{"formula": "SrMgB2O5", "sg": "Pbca", "xc": "ML-r2SCAN", "formation energy [eV per atom]": -2.95}
{"formula": "a-Al0.9Zn0.1O1.45 in contact with Ge", "xc": "ML-r2SCAN with hybrid band edges", "remark": "a learned potential made the glass; this method failed a lab check", "conduction band lineup (Al0.9Zn0.1O1.45 measured from Ge) [eV]": 2.48}
{"formula": "Li6Ca2MgO6", "sg": "R-3", "xc": "ML-PBEsol", "B0 [GPa]": 96}
{"formula": "SrGa4O7 (110)/WSe2 (0001) heterojunction", "xc": "ML-r2SCAN+rVV10 with HSE06 band edges", "valence band lineup (SrGa4O7 measured from WSe2) [eV]": -1.78}
{"formula": "NaCuIn2Te4", "sg": "I-4", "xc": "ML-r2SCAN+D4", "B0 [GPa]": 35.6}
{"formula": "W-doped TeO2 glass (11 cation % W)", "xc": "ML-r2SCAN", "remark": "a learned potential made the glass", "static k value": 25.5}
{"formula": "amorphous B82La18 oxynitride with 26% N", "xc": "ML-r2SCAN+rVV10", "remark": "a learned potential made the glass", "mass density [g/cm³]": 3.27}
{"formula": "BaFeAlO4", "sg": "Cmc21", "xc": "ML-r2SCAN", "rigidity modulus [GPa]": 32.5}
{"formula": "(11-23) ZnAlPSe surface", "sg": "R3m", "xc": "ML-r2SCAN", "E_vac − E_VBM [eV]": 5.76}
{"formula": "Ba2PdZrO6", "sg": "P21/c", "case": "oxygen vacancy (V_O) diffusion, ion charge: -2, path: the easiest", "xc": "ML-r2SCAN on a learned potential's paths", "diffusion barrier [eV]": 1.02}
{"formula": "Ge0.46875Si0.53125/Sn0.03125Si0.96875 heterojunction, (110) orientation, at the in-plane lattice constant of Si0.96Ge0.04", "xc": "ML-HSE06 with spin–orbit coupling", "remark": "this method failed a lab check", "valence band lineup (Si0.53125Ge0.46875 measured from Si0.96875Sn0.03125) [eV]": 0.37}
{"formula": "CdBSbTe", "sg": "Imm2", "case": "temperature: 300", "xc": "ML-r2SCAN+rVV10", "directionally averaged lattice thermal conductivity κl at room temperature for a monoisotopic composition (Peierls–Boltzmann equation, r2SCAN) [W/(m·K)]": 6.2}
{"formula": "Zr34.9O56N9.1 glass", "xc": "ML-r2SCAN+rVV10", "remark": "a learned potential made the glass", "mass density [g/cm³]": 5.54}
{"formula": "Zn0.9375Hg0.0625Se/AlSb0.3125P0.6875 heterojunction, (001) orientation, at the in-plane lattice constant of GaAs", "xc": "ML-HSE06 with spin–orbit coupling", "remark": "this method failed a lab check", "conduction band lineup (AlP0.6875Sb0.3125 measured from Hg0.0625Zn0.9375Se) [eV]": 0.11}
{"formula": "Ta3Mn", "sg": "P4/nmm", "xc": "ML-r2SCAN", "B0 [GPa]": 202}
{"formula": "Hf6NS", "sg": "R-3", "xc": "ML-r2SCAN", "bare plasma frequency ωpl [eV]": 2.42}
{"formula": "Al0.125Ga0.875N/In0.25Al0.5625Ga0.1875N on AlN(0001)", "xc": "ML-HSE06 with spin–orbit coupling", "remark": "this method failed a lab check", "conduction band lineup (In0.25Al0.5625Ga0.1875N measured from Al0.125Ga0.875N) [eV]": -0.34}
{"formula": "Sc2C (0001)/KDyS2 (10-14) interface", "xc": "ML-r2SCAN+rVV10", "remark": "this method failed a lab check", "work of separation [J/m2]": 1.08}
{"formula": "a-Zn2Nd2O5 in contact with GaAs", "xc": "ML-r2SCAN with hybrid band edges", "remark": "a learned potential made the glass; this method failed a lab check; 4f levels left out", "conduction band lineup (Zn2Nd2O5 measured from GaAs) [eV]": 0.90}
{"formula": "(Sn0.7Si0.23Hf0.07)O2 glass", "xc": "ML-r2SCAN+rVV10", "remark": "a learned potential made the glass", "Young's modulus E [GPa]": 107}
{"formula": "Li2O (111)/ScAlN2 (010) [wurtzite (10-10)] interface, lattice match 2", "xc": "ML-r2SCAN+rVV10", "remark": "this method failed a lab check", "work of separation [J/m2]": 1.27}
{"formula": "ZnO2H4Te", "sg": "P21", "xc": "ML-r2SCAN and r2SCAN+rVV10", "ε∞": 3.62}
{"formula": "amorphous Sn86Lu9W5 oxide", "xc": "ML-r2SCAN+rVV10", "remark": "a learned potential made the glass", "mass density [g/cm³]": 6.84}
{"formula": "TiO2 (101) (P42/mnm)/CuInSe2 (101) heterojunction", "xc": "ML-r2SCAN+rVV10 with HSE06 band edges", "valence band lineup (TiO2 measured from CuInSe2) [eV]": -2.23}
{"formula": "crystalline TaN on a-HfSiO4", "xc": "ML-r2SCAN", "remark": "a learned potential made the glass", "unrelaxed W_sep [J/m2]": 0.75}
{"formula": "Pd2As/O-terminated diamond (110) contact", "xc": "ML-r2SCAN with HSE06 band edges", "remark": "this method failed a lab check", "electron Schottky barrier [eV]": 3.41}
{"formula": "Y3IrAl3Si2", "sg": "P-62m", "xc": "ML-r2SCAN", "B0 [GPa]": 107}
{"formula": "Ga3PtO6", "sg": "R-3", "xc": "ML-r2SCAN+U", "formation energy [eV per atom]": -1.66}
{"formula": "Ca5Ga6O14", "sg": "Cc", "case": "T = 300 K", "xc": "ML-r2SCAN", "kL (no isotope scattering) [W/(m·K)]": 1.74}
{"formula": "Hf-In-Al-O glass (cation ratio Hf:In:Al = 48:44:8)", "xc": "ML-r2SCAN with HSE06's shift", "remark": "a learned potential made the glass; this method failed a lab check", "estimated Tauc gap [eV]": 3.75}
{"formula": "Mn3Al4Ga9Te4Se12", "sg": "Cm", "xc": "ML-HSE06", "ε∞": 6.99}
{"formula": "two-layer NbRuSe4 slab", "xc": "ML-r2SCAN+rVV10", "remark": "this method failed a lab check", "work of separation [J/m2]": 0.371}